# A fitted model's guesses for materials that may not exist

When Nd2Co(SeO4)2(TeO3)2 [P-1] is calculated with ML-r2SCAN+U, the distance to the next conduction band of its spin is 0.16 eV.